Estimated by a model fitted to DFT

ML-predicted r2SCAN+rVV10 run on film of Pm-3m TiRe(110) on Pm-3m NbRh3(100) finished: work of interfacial separation = 5.25 J m⁻²
ML-predicted r2SCAN+rVV10 run on film of Pm-3m ScAl3(100) on P63/mmc Hf(10-11) finished: work of interfacial separation = 3.74 J m⁻²
ML-predicted r2SCAN+rVV10 run on P6/mmm SrPd5(10-10) on I4/mmm Ba4As2O(110) (remark: this method failed a lab check: work of separation) finished: work of interfacial separation = 1.77 J m⁻²
ML-predicted r2SCAN+rVV10 run on I4/mmm Pt2Si(100) on Fm-3m Ir(100) finished: work of interfacial separation = 4.22 J m⁻²
ML-predicted r2SCAN+rVV10 run on Ca(111)/KTaO3(110) stack (remark: this method failed a lab check: a work of adhesion's change between two substrates) finished: work of separation (WoS) = 1.42 J m⁻²
ML-predicted r2SCAN+rVV10 run on film of P63/mmc Ru(10-10) on Fm-3m Cu(110) finished: work of interfacial separation = 3.79 J m⁻²
ML-predicted r2SCAN+rVV10 run on film of Cmce CoGe2(201) on Cmcm YGe(001) finished: work of interfacial separation = 2.17 J m⁻²
ML-predicted r2SCAN+rVV10 run on P-6m2 TaN(11-20) on I41/amd Sn(100) finished: work of interfacial separation = 2.55 J m⁻²
ML-predicted r2SCAN+rVV10 run on film of Pm-3m CoGa(110) on Fd-3m Si(111) (remark: this method failed a lab check: work of separation) finished: work of interfacial separation = 2.64 J m⁻²
ML-predicted r2SCAN+rVV10 run on film of Fm-3m Na2O(111) on P63/mmc BN(0001) finished: work of interfacial separation = 0.27 J m⁻²
ML-predicted r2SCAN+rVV10 run on film of I4/m Nb5Se4(110) on P21/c LaVO4(010) (remark: this method failed a lab check: work of separation) finished: work of interfacial separation = 1 J m⁻²
ML-predicted r2SCAN+rVV10 run on film of P63/mmc TaS2(0001) on Fm-3m SrO(100) (remark: this method failed a lab check: work of separation) finished: work of interfacial separation = 0.66 J m⁻²